Learned estimates of DFT results for real and hypothetical materials (not first-principles results).

With ML-r2SCAN, we obtain for orthorhombic Ni3Os3Ge2 [Pmmm, #47] a longitudinal wave speed cL of 5.3 km s⁻¹.
With ML-r2SCAN, we obtain for tetragonal SrMgTi12Zn4 [P4/mmm, #123] a shear sound velocity of 3.0 km s⁻¹.